triclinic C12H10Y2S16 [#2], (010)-oriented surface, from the bulk band edges by ML-r²SCAN+rVV10 → ionization potential 5.7 eV
Hg3TeS2F6 [P-3m1] by ML-r²SCAN and r²SCAN+rVV10 → static dielectric constant 14
Im-3m Ta(110) on F-43m AlAs(110) by ML-r²SCAN+rVV10 with HSE06 band edges (remark: this method failed a lab check) → electron barrier 0.6 eV
amorphous Ta-doped La2O3 (14 cation % Ta) by ML-r²SCAN+rVV10 (remark: a learned potential made the glass) → formation energy -3.6 eV/atom
Sb2Te2S [R-3m], C on Te's site by ML-HSE (remark: further charges may be stable) → transition level above valence band (0/-1) 0.1 eV
tetragonal NiZnAs [#129] by ML-r²SCAN → formation energy -0.2 eV/atom
Rb4Hf6SOF24 [C2221], at 300 K by ML-r²SCAN → isotopically pure lattice thermal conductivity 0.8 W/(m K)
amorphous Si46Sc43Y11 oxynitride with 20% N by an ML model of a learned potential → density 3.4 g/cm³